Estimated by a model fitted to DFT

At the estimated r²SCAN+rVV10 level, Pm-3n W(111) on Pm-3n V3Sb(111) shows a work of interfacial separation of 6.23 J/m2. At the estimated r²SCAN+rVV10 level, Ni(001) on BaF2(111) (fluorite structure) (remark: this method failed a lab check: a work of adhesion's change between two substrates) shows a work of separation (WoS) of 0.67 J/m2.